Rough figures, taken from calculations and perturbed at random

germanium, S_Ge-Si_Ge complex by approximate HSE06 (remark: at or just beyond a band edge in HSE06) -> depth of the 0/-1 level below the CBM 0.53 eV
m-HfO2, complex of S in place of one O atom and S on the O site by approximate HSE06 (remark: a level of S_O–S_O may be missing) -> charge transition level (0/-1) below the conduction band minimum 0.22 eV
fluorite CaF2, nearest-neighbor pair of a missing calcium atom and oxygen replacing a fluorine atom by approximate HSE06 (remark: O_F–v_Ca(+1) can rearrange into a lower defect; the host may rearrange around O_F–v_Ca(+1); the host may rearrange around O_F–v_Ca(-1); O_F–v_Ca can rearrange into a lower defect) -> +1/-1 level below the conduction band minimum 7.02 eV
quartz (SiO2) (P3221), C_Si-K_i pair by approximate HSE06 (remark: the host may rearrange around C_Si–K_i(-1)) -> transition level below conduction band (0/-1) 1.63 eV